Machine-learning estimates, not calculations

## Pm-3m HoTl(110) on Fdd2 Y3Ge5(010)
surrogate r2SCAN+rVV10 results
work of separation (WoS): 1.81 J m-2

## Pm-3m CoGa(110) on F-43m GaAs(110)
surrogate r2SCAN+rVV10 results
remark: this method failed a lab check: work of separation
work of separation (WoS): 1.54 J m-2

## P63/mmc Ta2GaC(0001) on Pnma Ru2Si(001)
surrogate r2SCAN+rVV10 results
work of separation (WoS): 5.29 J m-2

## Pm-3m BaSnO3(110) on F-43m CuBr(100)
surrogate r2SCAN+rVV10 results
work of separation (WoS): 0.87 J m-2

## fcc Co (100)/bcc W (110)
surrogate r2SCAN+rVV10 results
work of separation (WoS): 5.12 J m-2

## SrPd2 (100)/RuAs2 (101)
surrogate r2SCAN+rVV10 results
remark: this method failed a lab check: work of separation
work of separation (WoS): 2.29 J m-2

## TiAl (001)/AlP (100)
surrogate r2SCAN+rVV10 results
remark: this method failed a lab check: work of separation
work of separation (WoS): 3.89 J m-2

## Al (110)/Cu3VSe4 (110)
surrogate r2SCAN+rVV10 results
remark: this method failed a lab check: work of separation
work of separation (WoS): 1 J m-2

## PbCl2 (100)/CaTe (100)
surrogate r2SCAN+rVV10 results
work of separation (WoS): 0.44 J m-2

## CuCl (110)/NaCl (110)
surrogate r2SCAN+rVV10 results
work of separation (WoS): 0.56 J m-2

## ZrSi2 (010)/MoP (0001)
surrogate r2SCAN+rVV10 results
work of separation (WoS): 5.29 J m-2

## LaCrO3 (001)/Co3O4 (110)
surrogate r2SCAN+rVV10 results
work of separation (WoS): 2.47 J m-2

## CuTe (001)/Li2ZrF6 (10-11)
surrogate r2SCAN+rVV10 results
remark: this method failed a lab check: work of separation
work of separation (WoS): 0.16 J m-2

## Pd2Si (10-10)/Bi2Ir2O7 (111)
surrogate r2SCAN+rVV10 results
work of separation (WoS): 2.4 J m-2

## Pbcn Mo2C(111) on Pm-3m AuZn(100)
surrogate r2SCAN+rVV10 results
work of separation (WoS): 3.46 J m-2

## MgB2 (0001)/TiB2 (0001)
surrogate r2SCAN+rVV10 results
work of separation (WoS): 9.29 J m-2

## P-3m1 Co2AlSi2(0001) on Pm-3m YPt3(111)
surrogate r2SCAN+rVV10 results
work of separation (WoS): 3.22 J m-2

## BaAg2 (011)/WB2 (0001)
surrogate r2SCAN+rVV10 results
work of separation (WoS): 2.06 J m-2

## FePd (101)/ZrTe (10-10)
surrogate r2SCAN+rVV10 results
work of separation (WoS): 1.38 J m-2

## Im-3m Mo(110) on Pm-3m CoAl(111)
surrogate r2SCAN+rVV10 results
work of separation (WoS): 4.97 J m-2

## ScAlN2 (010) [wurtzite (10-10)]/SrZn2P2 (0001)
surrogate r2SCAN+rVV10 results
work of separation (WoS): 1.67 J m-2

## Pb (111) bonded to LaAlO3 (10−10) (rhombohedral perovskite structure)
surrogate r2SCAN+rVV10 results
remark: this method failed a lab check: a work of adhesion's change between two substrates
interfacial cleavage energy: 0.49 J m-2

## YPt2 (110)/PbTi3O7 (100)
surrogate r2SCAN+rVV10 results
remark: this method failed a lab check: work of separation
work of separation (WoS): 1.77 J m-2

## ZrN (100)/V5Si3 (100)
surrogate r2SCAN+rVV10 results
work of separation (WoS): 4.85 J m-2

## Dy (10-11)/CoGa3 (001)
surrogate r2SCAN+rVV10 results
work of separation (WoS): 3.05 J m-2

## tetragonal PbTiO3 (100)/BaCu2S2 (100)
surrogate r2SCAN+rVV10 results
work of separation (WoS): 1.31 J m-2

## LaInO3 (100)/InGaAs2 (112) [zincblende (110)]
surrogate r2SCAN+rVV10 results
work of separation (WoS): 1.33 J m-2

## Ni (001) bonded to ZrSi2 (001) (C49 structure)
surrogate r2SCAN+rVV10 results
remark: this method has passed no lab check, and failed one on pairs that react
interfacial cleavage energy: 4.41 J m-2

## YSb (100)/LiPb (10-11)
surrogate r2SCAN+rVV10 results
work of separation (WoS): 0.79 J m-2

## InN (11-20)/PtAs2 (100)
surrogate r2SCAN+rVV10 results
work of separation (WoS): 2.56 J m-2

## Fm-3m Fe3Si(111) on Fm-3m K2PtCl6(111)
surrogate r2SCAN+rVV10 results
remark: this method failed a lab check: work of separation
work of separation (WoS): 1.44 J m-2

## Pd7Se4 (010)/Fe (100)
surrogate r2SCAN+rVV10 results
work of separation (WoS): 2.75 J m-2